Machine-learning estimates for materials that may not exist (not simulated directly)

Compound; Space group; Method; Estimated band gap [eV]
PbI2Cl3; P-1; ML-GW (G0W0 from HSE06); 2.81
Ag2InSe3; Cc; ML-HSE06+D3; 0.00